{"compound": "Cs7RbNaMn2Br13", "space_group": "I4/mmm", "method": "ML-r²SCAN+rVV10", "effective mass of electrons [m_e]": 0.5}
{"compound": "Bi2SiTe4", "space_group": "R-3m", "method": "ML-r²SCAN", "effective mass of electrons [m_e]": 0.20}
{"compound": "defect chalcopyrite Ga2CoS4", "method": "ML-r²SCAN", "effective mass of electrons [m_e]": 4}
{"compound": "Cu3ScO6", "space_group": "R-3", "method": "ML-r²SCAN", "effective mass of electrons [m_e]": 3}
{"compound": "barium strontium copper fluoride Ba3SrCu4F16", "space_group": "P2", "method": "ML-r²SCAN", "effective mass of electrons [m_e]": 21}
{"compound": "Ce2K4B14Sb2Se13", "space_group": "I-4", "method": "ML-r²SCAN+rVV10", "effective mass of electrons [m_e]": 5}
{"compound": "BiCu2O6As", "space_group": "Pnma", "method": "ML-r²SCAN", "effective mass of electrons [m_e]": 8}
{"compound": "cadmium zinc iodide CdZn2I6", "space_group": "P-1", "method": "ML-r²SCAN+rVV10", "effective mass of electrons [m_e]": 0.6}